Predictions of a model fitted to DFT (not simulated directly):

Hf (0001)/VB (101) by ML-r2SCAN+rVV10 (remark: this method failed a lab check) → work of separation W_sep 4.64 J/m2
ScHfSbO6 (P312) by ML-r2SCAN+rVV10 → compression modulus 188 GPa
AgCd2GaS4 (I-42m) by ML-r2SCAN+rVV10 → κ_L (avg., isotopically pure, 300 K, r2SCAN-BTE) 2.00 W/(m K)
monoclinic CuRh4Ni5 (C2/m) by ML-DFT (PBEsol) → compression modulus 241 GPa
Cmc21 Ca3Ti2O7(100) on C2221 Y3TaO7(010) by ML-r2SCAN+rVV10 (remark: this method failed a lab check) → work of separation W_sep 1.18 J/m2
InSiBS5 (P3) by ML-r2SCAN+rVV10 → predicted electronic band gap 2.04 eV
Mo2B (101) grown on Sb2Se3 (101) by ML-r2SCAN+rVV10 (remark: this method failed a lab check) → work of separation W_sep 2.55 J/m2
Al0.35Si0.35Hf0.21Mg0.09O1.735 glass by ML-r2SCAN+rVV10 (remark: a learned potential made the glass) → E 109 GPa
Mg2SiO4 (R-3), (21-31) surface by ML-r2SCAN+U → surface energy 1.38 J/m2
tetragonal Au2Ba4N (I4_1/amd), (101)-oriented surface by ML-r2SCAN meta-GGA → surface energy 0.38 J/m2
Cs2KSc9Hf6N18 (P-31m) by ML-r2SCAN meta-GGA → predicted electronic band gap 0.99 eV
Cu4GaC2 (Cmcm) by ML-r2SCAN meta-GGA → intraband plasma frequency 4.60 eV